We used a machine-learned model to estimate what the named method would give for every value below; these are not calculations or measurements. Some random noise has been added.

The ML-r2SCAN meta-GGA prediction for the interfacial segregation energy of ZrSi (FeB type) on Ge (110) with the antimony-on-Ge substitution at the interface (remark: an idealized interface) is about -1.42 eV.
We consider a single aluminum atom replacing Si in the interfacial region of ScGe/Si (110) (remark: an idealized interface), for which the ML-r2SCAN meta-GGA segregation energy (negative when the best interface site is more stable than a site inside the semiconductor) is about -1.4 eV.
If you need the binding energy E$_b$ (neutral pair from neutral constituents, energy released on pairing) for a gold–hydrogen defect pair ($\mathrm{Au_{Ge}}$–$\mathrm{H_{i}}$) in zinc blende Si$_{0.5}$Ge$_{0.5}$ (an ordered alloy), ML-HSE06 hybrid DFT gives about 1.76 eV.
For Ca on Y's site next to interstitial B in cubic Y2O3 (Ia-3), the ML-HSE06 hybrid DFT E_bind for neutral defects (positive means attraction) is about 5.5 eV.
The ML-HSE06 hybrid DFT prediction for the association energy (neutral pair from neutral constituents, energy released on pairing) of a sodium dopant on a silicon site adjacent to an oxygen dopant on a silicon site (NaSi–OSi) in zinc blende SiGe (ordered arrangement of the alloy atoms) is 2.17 eV.
We consider interstitial Mn next to interstitial Nb in cubic Sc2O3 (Ia-3), for which the ML-HSE06 hybrid DFT binding energy of the complex (neutral pair from neutral constituents, energy released on pairing) is about 0.7 eV.
The interface segregation energy (lowest-energy interface site minus semiconductor bulk site) for one platinum atom in an interstitial position placed at the Be-on-SiGe (001) interface (remark: an idealized interface), according to ML-r2SCAN meta-GGA, is -2.9 eV.
Checked the ML-r2SCAN meta-GGA interface segregation energy (referenced to the dopant inside the semiconductor, negative if the best interface site attracts it) for beryllium on a host lattice site at the interface of Ge (001) with an overlayer of Sc (remark: an idealized interface) and got -1.2 eV.
We consider a single oxygen interstitial at an interface site in the TiSi/Ge (111) stack (remark: an idealized interface), for which the ML-r2SCAN meta-GGA dopant segregation energy is about -1.2 eV.
Estimated dopant segregation energy for indium substituting for Si at the buried interface of TaB-covered Si (110) (remark: an idealized interface) (ML-r2SCAN meta-GGA): -1.7 eV.
